Estimates, from a fitted model

ML-estimated nanoindentation hardness [GPa]
Ag$_3$Nd$_3$S$_9$SeSn$_4$ 1.78
AsCdK 1.71
Al$_5$O$_{12}$Sm$_3$ 15.3
Cs$_{1.35}$Rb$_{0.65}$ 0.189
CoPd$_5$Sc$_2$Si 6.1
NiRhSb 2.62
OsMnNiV 5.3
NbOsP 10.1
Ge$_6$Nb 5.3
TaNbVMoPt 7.2
Im-3 BaCu$_3$O$_{12}$S$_4$ 3.31
CaNi3Ti4O12 11.1
Ti$_{0.79}$V$_{0.21}$C 32.6
ClTi 2.32
FHfNb 6.3
AsO 1.89
N$_{11}$Re$_3$Si$_3$ 20.7
Co$_2$Nb$_3$ 10.1
In$_2$Sb$_2$Yb 2.43
O0.9Ni2.1C 8.0
Eu$_{0.8}$Yb$_{0.2}$ 0.247
C$_2$Mg$_3$O$_{10}$W 5.0
Fm-3m B$_{12}$Eu 29.3
Nd$_2$Zr$_{0.75}$Sn$_{1.25}$O$_7$ 10.7
Ag1.99Cu0.01Zn0.93Fe0.07SnS4 2.11
BFeP 14.3
Mn2SiC 6.7
LaHf2SbPt2 6.4
CuGaNiPdPt 3.96
Y6CaAl7Mn2Ge4 6.4
Nb$_2$O$_7$Zr 8.1
FeSi$_{1.95}$Ge$_{0.05}$ 12.2